Neural-network predictions for known or invented materials (not calculations).

[ML-DFT-r2SCAN] Sr2Fe4GeP3 (Amm2), (104) surface: ΔE_CO* (r2SCAN) = -1.80 eV
[ML-DFT-r2SCAN] Pd9YSi2 (P4/mmm, no. 123): shear modulus μ = 59 GPa
[ML-r2SCAN+rVV10] MoSSe monolayer (S side down)/Nb(110): unrelaxed work of separation W_sep = 2.16 J m-2
[ML-DFT-r2SCAN] La3CoGa5 (P-62m), (10-11) surface: surface formation energy = 1.02 J m-2
[ML-DFT-r2SCAN] Re2VHf (Fm-3m, no. 225): shear modulus μ = 110 GPa
[ML-DFT-r2SCAN] In2Sc2N3 (P3m1, no. 156): room-temperature resistivity = 26.3 μΩ·cm
[ML-r2SCAN+rVV10 with HSE06 band edges] PdSe2(001)/NaTlO2(10-14): valence band offset Ev(PdSe2) − Ev(NaTlO2) = 1.11 eV
[ML-DFT-r2SCAN] Ca2SrAs2 (P-3m1, no. 164), (10-11) facet: ionization potential = 3.50 eV